Estimates for ideal, clean interfaces

| Formula | Theory | Remark | W_sep [J m-2] |
|---|---|---|---|
| tetragonal Mo3B2(110) on rhombohedral NaInS2(10-11) | estimated r2SCAN+rVV10 | this method failed a lab check: work of separation | 2.23 |
| P63/mcm Hf5Si3(10-10) on Fm-3m Ag(111) | estimated r2SCAN+rVV10 | - | 2.92 |
| cubic Yb(111) on cubic SrTe(100) | estimated r2SCAN+rVV10 | this method failed a lab check: work of separation | 0.65 |
| hexagonal Dy(10-10) on tetragonal NbRu(110) | estimated r2SCAN+rVV10 | - | 3.31 |